Surrogate-model predictions

rhombohedral RbHoSe2(10-11)/cubic NaH(100) / ML-predicted r2SCAN+rVV10 / work of separation: 0.23 J/m²